Estimated by a model fitted to DFT

ML-r2SCAN+rVV10 run on Nb(100) (Im-3m)/GeO2(100) (P42/mnm) (remark: this method failed a lab check: work of separation) finished: work of separation (WoS) = 3.91 J/m²
ML-r2SCAN+rVV10 run on Ti3B4(001) (Immm)/V5Si3(101) (I4/mcm) finished: work of separation (WoS) = 4.3 J/m²
ML-r2SCAN+rVV10 run on TiAl(001) (P4/mmm)/Ba3As2O8(0001) (R-3m) (remark: this method failed a lab check: work of separation) finished: work of separation (WoS) = 0.36 J/m²
ML-r2SCAN+rVV10 run on Pm-3m VTc(100) on Pmc21 AlGaN2(010) [wurtzite (10-10)] (remark: this method failed a lab check: work of separation) finished: work of separation (WoS) = 3.11 J/m²
ML-r2SCAN+rVV10 run on Fm-3m Rh2P(111) on Pm-3m LaPb3(100) finished: work of separation (WoS) = 2.43 J/m²
ML-r2SCAN+rVV10 run on Ga(111) (Cmce)/IrGe(001) (Pnma) finished: work of separation (WoS) = 2.22 J/m²
ML-r2SCAN+rVV10 run on Ru(0001) (P63/mmc)/YIr2(111) (Fd-3m) finished: work of separation (WoS) = 4 J/m²
ML-r2SCAN+rVV10 run on YAg(111) (Pm-3m)/ThO2(111) (Fm-3m) (remark: this method failed a lab check: work of separation) finished: work of separation (WoS) = 1.19 J/m²
ML-r2SCAN+rVV10 run on Fm-3m Al(100) on P63/mmc Os(10-11) finished: work of separation (WoS) = 5.06 J/m²
ML-r2SCAN+rVV10 run on BN(0001) (P63/mmc)/Ag2MoO4(110) (Fd-3m) finished: work of separation (WoS) = 0.4 J/m²
ML-r2SCAN+rVV10 run on Fm-3m Pd(100) on I4/mmm Bi2O2Te(112) (remark: this method failed a lab check: work of separation) finished: work of separation (WoS) = 2.03 J/m²
ML-r2SCAN+rVV10 run on MoO2(101) (P42/mnm)/FeCo(110) (Pm-3m) finished: work of separation (WoS) = 2.31 J/m²
ML-r2SCAN+rVV10 run on CuZn(110)/TiAl-terminated Ti3AlN(001) stack (remark: this method has passed no lab check, and failed one on pairs that react) finished: interfacial cleavage energy = 2.79 J/m²
ML-r2SCAN+rVV10 run on ScAl3(110) (Pm-3m)/Zr5Ge3(10-10) (P63/mcm) finished: work of separation (WoS) = 3.19 J/m²
ML-r2SCAN+rVV10 run on MnSb(10-10) (P63/mmc)/HfRu(100) (Pm-3m) finished: work of separation (WoS) = 2.95 J/m²
ML-r2SCAN+rVV10 run on Pt2Si(101) (I4/mmm)/CaGeN2(110) (I-42d) (remark: this method failed a lab check: work of separation) finished: work of separation (WoS) = 1.97 J/m²
ML-r2SCAN+rVV10 run on CaMg2Sb2(0001) (P-3m1)/AgBr(111) (Fm-3m) finished: work of separation (WoS) = 0.98 J/m²
ML-r2SCAN+rVV10 run on Cu(100) (Fm-3m)/BiVO4(11-1) (C2/c) (remark: this method failed a lab check: work of separation) finished: work of separation (WoS) = 0.99 J/m²
ML-r2SCAN+rVV10 run on Nb2B3(010) (Cmcm)/Co2AlSi2(11-20) (P-3m1) finished: work of separation (WoS) = 3.98 J/m²
ML-r2SCAN+rVV10 run on Pm-3m LaCd(100) on C2/m CuAl(001) finished: work of separation (WoS) = 2.78 J/m²
ML-r2SCAN+rVV10 run on Co2Si(001) (Pnma)/Ca2Si(100) (Pnma) (remark: this method failed a lab check: work of separation) finished: work of separation (WoS) = 1.63 J/m²
ML-r2SCAN+rVV10 run on PbTiO3(100) (Pm-3m)/CeO2(111) (Fm-3m) finished: work of separation (WoS) = 1.14 J/m²
ML-r2SCAN+rVV10 run on Cr2AlC(10-10) (P63/mmc)/PtCoO2(01-12) (R-3m) finished: work of separation (WoS) = 2.58 J/m²
ML-r2SCAN+rVV10 run on NaLuS2(0001) (R-3m)/KErS2(0001) (R-3m) finished: work of separation (WoS) = 1.34 J/m²